Machine-learning estimates, not calculations

Formula, Space group, System, Theory, Result
SnO, -, "+2 state of the interstitial Co atom, tetragonal", ML-r2SCAN, hopping barrier for long-range diffusion 0.66 eV
rock-salt MgO, -, Ge atom at an interstitial site carrying total charge +4, ML-predicted r2SCAN, migration barrier 2.63 eV
Sc2O3, Ia-3, "Re_Sc + V_Sc complex, q = -3, bixbyite", ML-predicted r2SCAN, migration barrier 2.99 eV
rhombohedral YOF, -, "interstitially diffusing Pd, q = 0", ML-HSE06, migration barrier 1.35 eV
TaC, Fm-3m, "Hf migration by the vacancy mechanism, rock-salt, on Ta's site, paired with a vacancy of Ta", estimated r2SCAN, long-range migration barrier 5.08 eV
tetragonal ZrO2, -, N_i with charge +1, ML-estimated r2SCAN, hopping barrier for long-range diffusion 1.27 eV
zinc-blende GaP, -, "interstitial Ca atom, q = +2", ML-predicted r2SCAN, migration barrier 1.4 eV
Al2O3, -, "0 state of Si_O with a neighbouring V_O, θ-phase", surrogate r2SCAN, migration barrier 3.32 eV
WS2, P63/mmc, "germanium migration by the interstitial mechanism, bulk 2H, charge +1", ML-HSE06, kinetic barrier to long-range diffusion 1.08 eV
Si, Fd-3m, "Sb_Si bound to a nearest-neighbour Si vacancy, q = 0, diamond-cubic", surrogate HSE06, kinetic barrier to long-range diffusion 1.28 eV
HfO2, Pca21, "N_i^+3, polar orthorhombic", ML-estimated r2SCAN, energy barrier for diffusion (excluding formation) 0.9 eV
Ge, Fd-3m, "vacancy-mediated Au_Ge (V_Ge partner) [+1], diamond-cubic", surrogate HSE06, migration barrier 0.9 eV
zinc-blende GaSb, -, interstitially diffusing Be [+2], surrogate r2SCAN, rate-limiting migration barrier 0.57 eV
AlN, -, "diffusing Ag interstitials carrying total charge 0, wurtzite", ML-predicted r2SCAN, migration energy 0.47 eV
NiSi2, -, "P_Ni–V_Ni complex, fluorite-type", estimated r2SCAN, long-range migration barrier 2.81 eV
zinc-blende BAs, -, 0 state of Pd(i), estimated HSE06, diffusion barrier 1.03 eV
diamond, -, "Hf interstitial, q = +4", surrogate r2SCAN, migration barrier 2.66 eV
Y3Al5O12, Ia-3d, "S substituting O and migrating via a O vacancy in the +2 charge state, garnet", ML-estimated HSE06, rate-limiting migration barrier 2.15 eV
zinc-blende CdTe, -, interstitial F atom in charge state +1, ML-r2SCAN, migration barrier 0.78 eV
4H-SiC, -, Ru substituting C and migrating via a C vacancy in the -2 charge state, ML-estimated r2SCAN, kinetic barrier to long-range diffusion 4.14 eV
rutile GeO2, -, Sr_Ge-V_Ge pair in the -6 charge state, estimated r2SCAN, migration barrier 2.73 eV
Ga2O3, C2/m, "interstitial He atom in the 0 charge state, β-phase", ML-predicted r2SCAN, rate-limiting migration barrier 0.58 eV
rutile TiO2, -, +3 state of Fe atom at an interstitial site, surrogate r2SCAN, hopping barrier for long-range diffusion 1.3 eV
ZnS, -, "mobile interstitial Pt in charge state 0, zinc-blende", ML-estimated HSE06, migration enthalpy 0.87 eV
TiN, -, "vacancy-assisted Y on Ti sites (with V_Ti), rock-salt", surrogate r2SCAN, migration barrier 4.02 eV
wurtzite GaN, -, Co_i with charge 0, surrogate r2SCAN, activation energy for migration 0.7 eV
CaF2, Fm-3m, "interstitial Sn diffusion, fluorite-type, charge +2", ML-predicted HSE06, migration energy 1.67 eV
YF3, -, "Cu(i) carrying total charge +2, orthorhombic", ML-estimated r2SCAN, long-range migration barrier 1.41 eV
"In0.5Ga0.5As, with In and Ga in alternate (001) planes (the real alloy is mostly random)", -, Sn on interstitial sites in the +1 charge state, ML-r2SCAN, migration barrier 0.71 eV
InP, -, "He interstitial carrying total charge +2, zinc-blende", ML-r2SCAN, migration enthalpy 1.04 eV
La2O3, -, "+2 state of Zr(i), hexagonal", surrogate HSE06, migration barrier 1.44 eV
ZnO, -, "H(i)^-1, wurtzite", estimated r2SCAN, energy barrier for diffusion (excluding formation) 1.02 eV